compound, space group, method, shear modulus [GPa]
CuBaF, C2, ML-r²SCAN, 15.0